{"compound": "Cu3VS4", "space_group": "#215", "system": "interstitial S (S_{i}), in the growth that favours it most", "method": "ML-r2SCAN with HSE06 band edges", "remark": "further charges may be stable", "defect formation energy at mid-gap [eV]": 1.8}
{"compound": "AgInSe2", "space_group": "#122", "system": "substitutional Mg impurity at the In site (Mg_{In}), in the growth that favours it most", "method": "ML-r2SCAN+rVV10 with HSE06 band edges", "remark": "further charges may be stable", "defect formation energy at mid-gap [eV]": 0.5}
{"compound": "CoGeTe", "space_group": "Pbca", "system": "Co vacancy, in the growth that favours it most", "method": "ML-r2SCAN with HSE06 band edges", "remark": "further charges may be stable", "defect formation energy at mid-gap [eV]": 1.9}
{"compound": "InGaTe3", "space_group": "#9", "system": "antisite In on the Ga sublattice (In_{Ga}), in the growth that favours it most", "method": "ML-r2SCAN+rVV10 with HSE06 band edges", "remark": "further charges may be stable", "defect formation energy at mid-gap [eV]": 0.1}